Rough figures, taken from calculations and perturbed at random

We ran approximate HSE06 on interstitial O atoms carrying total charge 0 in Si3N4 (β-phase) and found that its rate-limiting migration barrier (along [0 0 1]) is 1.2 eV. When mobile interstitial Mg with charge +2 in θ-Al2O3 is calculated with approximate r2SCAN, the migration barrier (along [0 1 0]) is 0.22 eV. When diffusing Li interstitials carrying total charge +1 in Cu2O (cuprite) is calculated with approximate r2SCAN, the migration enthalpy (in all three dimensions) is 0.17 eV.